A fitted model's guesses for materials that may not exist:

At the ML-r²SCAN+rVV10 with HSE06 band edges level, the Si3N4 (11-20) [P6_3/m]/Ba2SnO4 (001) [I4/mmm] heterojunction shows a valence offset (film less substrate) of 1.02 eV.
At the ML-r²SCAN level, TbY3Cr4Sn2Pt6 (space group #147) shows a resistivity at 300 K of 117 μΩ cm.
At the ML-r²SCAN+U level, the (10-10) surface of BaSiO3 (space group P63/mmc) shows an ionization potential of 4.13 eV.
According to ML-r²SCAN+rVV10, a Ti2O (01-11) [P-3m1]/NaCl (100) [Fm-3m] stack (remark: this method failed a lab check) has a work of separation of 0.46 J/m².